# Approximate values from a learned model for possibly hypothetical materials (not calculations)

Ca2Y4TaZn2Cu63 in Cmm2 was studied in ML-DFT (r2SCAN), where its bulk elastic modulus equals 129 GPa.

Within ML-r2SCAN+rVV10, amorphous As54In21Ge18La7 oxide (remark: a learned potential made the glass) is found to have a ρ of 4.88 g cm⁻³.

Zn(BF4)F in C2/c was studied in ML-DFT (r2SCAN), where its hole effective mass equals 4.7 mₑ.

a RbBr(100)/trigonal La2O3(01-11) stack was studied in ML-r2SCAN+rVV10 (remark: this method failed a lab check), where its work of separation per unit area equals 0.36 J m-2.

Interstitial silver (Ag(i)) diffusion in ZnAg5Ge3Te9 in P3 (ion charge: 1, path: the easiest) was studied in ML-HSE06 on a learned potential's paths, where its diffusion barrier equals 0.21 eV.

Within ML-HSE06 with spin-orbit coupling where it matters, averaged at 300 K, over all directions, the thallium titanium oxide Tl2Ti2O7 in P21 is found to have an average effective mass of holes with the HSE06 hybrid functional of 3.8 mₑ.

a-Ge–As–Te–Se (6 at.% Ge, 16 at.% As, 15 at.% Te and 63 at.% Se) was studied in ML-r2SCAN+D3 (remark: a learned potential made the glass), where its predicted electronic gap not counting tail states equals 1.45 eV.

Within ML-r2SCAN+rVV10, a hexagonal BN(0001)/Y3TaO7(110) stack (remark: this method failed a lab check) is found to have a work of separation per unit area of 0.54 J m-2.

The (001) facet of nickel niobium oxide NiNbO4 in C2/m was studied in ML-RPBE, where its RPBE ΔE_ads(*C) equals 3.76 eV.

The (311) facet of ordered Fe3Ga0.5Al0.5 in Cmmm was studied in ML-RPBE, where its RPBE-calculated adsorption energy E_ads for CO equals -1.59 eV.

Within ML-DD-RSH-CAM, a nitrogen-on-sulfur substitution in silver zinc aluminum sulfide AgZn3AlS5 in P1 (remark: further charges may be stable) is found to have an acceptor ionization energy (0/-1) of 0.84 eV.

ordered SnTe0.25Se0.75 in R3m was studied in ML-r2SCAN+rVV10, where its direction-averaged phonon thermal conductivity of the isotopically pure crystal at 300 K from the Boltzmann transport equation with r2SCAN equals 1.22 W/m·K.

The (01-18) facet of Ti4ClN3 in R-3m was studied in ML-RPBE, where its RPBE ΔE_ads(*O) equals -1.70 eV.

amorphous Si88Al9Ti3 oxynitride with 30% N was studied in ML-hybrid DFT (HSE06) (remark: a learned potential made the glass), where its predicted E_g (with band tails) equals 3.61 eV.

the hexagonal Co(10-10)/NdNbO4(010) contact was studied in ML-r2SCAN+rVV10 with HSE06 band edges (remark: this method failed a lab check; 4f levels left out), where its n-type Schottky barrier height equals 0.88 eV.

The (100) surface of PbFeO3F in P21/c was studied in ML-r2SCAN+rVV10, where its ionization energy equals 7.30 eV.

Within ML-r2SCAN+rVV10, the thallium palladium lead chloride Tl7Pd3PbCl15 in P-1 is found to have an enthalpy of formation of -1.08 eV/atom.

Within ML-r2SCAN+rVV10, a Ti(0001)/Cu3Ge(100) stack (remark: this method failed a lab check) is found to have a work of separation per unit area of 3.96 J m-2.

the interface of Ga0.1875In0.8125As with In0.1875Al0.75Ga0.0625As0.8125Sb0.1875 on GaAs0.375P0.625(110) was studied in ML-HSE06 + spin-orbit coupling (remark: this method failed a lab check), where its electron barrier from In0.8125Ga0.1875As into In0.1875Al0.75Ga0.0625As0.8125Sb0.1875 equals 0.41 eV.

Sr6PN in C2/m was studied in ML-r2SCAN+rVV10, where its plasma frequency ω_p equals 1.82 eV.

the titanium aluminum carbide Ti4AlC2 in Cmcm was studied in ML-DFT (PBEsol), where its enthalpy of formation equals -0.71 eV/atom.

Within ML-r2SCAN+rVV10 with HSE06 band edges, Rh(111)/SnO2(100) (rutile type) is found to have an n-type Schottky barrier height of 0.20 eV.

A neutral Hg vacancy in Ag2HgSiS4 in I-42m (Hg-rich) was studied in ML-DFT (r2SCAN), where its formation energy equals 1.70 eV.

Within ML-DFT (r2SCAN), ordered Hg0.25Mg0.5Zn0.25P in I212121 is found to have a direction-averaged phonon thermal conductivity of the isotopically pure crystal at 300 K from the Boltzmann transport equation with r2SCAN of 2.97 W/m·K.